Estimated by a model fitted to DFT

P63/mmc Co(10-10) on C2/m MgV2O6(001) by surrogate r²SCAN+rVV10 (remark: this method failed a lab check: work of separation) => work of separation 1.39 J/m²